At the ML-r2SCAN+rVV10 with HSE06 band edges level, monolayer PtSe2 on Rh(111) (remark: this method failed a lab check) shows an n-type Schottky barrier height of 1.17 eV. At the ML-r2SCAN+rVV10 with HSE06 band edges level, monolayer Sb2Te3 on VSe2 (remark: this method failed a lab check) shows an n-type Schottky barrier height of 0.42 eV. According to ML-r2SCAN+rVV10 with HSE06 band edges, 1L-SnS<sub>2</sub>/ZrTe<sub>2</sub> (remark: this method failed a lab check) has an n-type Schottky barrier height of 0.28 eV. According to ML-r2SCAN+rVV10 with HSE06 band edges, 1L-GaS/Rh (100) (remark: this method failed a lab check) has an n-type Schottky barrier height of 1.05 eV. According to ML-r2SCAN+rVV10 with HSE06 band edges, monolayer WSSe (Se side down) on Os(0001) (remark: this method failed a lab check) has an n-type Schottky barrier height of 0.96 eV. At the ML-r2SCAN+rVV10 with HSE06 band edges level, 1L-MoSi<sub>2</sub>N<sub>4</sub>/Pt<sub>3</sub>Sn (111) (remark: this method failed a lab check) shows an n-type Schottky barrier height of 0.95 eV. According to ML-r2SCAN+rVV10 with HSE06 band edges, 1L-PtS<sub>2</sub>/1T-TaS<sub>2</sub> (remark: this method failed a lab check) has an n-type Schottky barrier height of 0.96 eV. According to ML-r2SCAN+rVV10 with HSE06 band edges, 1L-phosphorene/Os (0001) (remark: this method failed a lab check) has an n-type Schottky barrier height of 0.45 eV. At the ML-r2SCAN+rVV10 with HSE06 band edges level, 1L-GaTe/Ca<sub>2</sub>N (remark: this method failed a lab check) shows an n-type Schottky barrier height of 0.48 eV. At the ML-r2SCAN+rVV10 with HSE06 band edges level, 1L-PtSe<sub>2</sub>/TiTe<sub>2</sub> (remark: this method failed a lab check) shows an n-type Schottky barrier height of 0.89 eV. At the ML-r2SCAN+rVV10 with HSE06 band edges level, 1L-phosphorene/ZrSiS (remark: this method failed a lab check) shows an n-type Schottky barrier height of 0.85 eV. At the ML-r2SCAN+rVV10 with HSE06 band edges level, 1L-WSe<sub>2</sub>/VTe<sub>2</sub> (remark: this method failed a lab check) shows an n-type Schottky barrier height of 1.30 eV.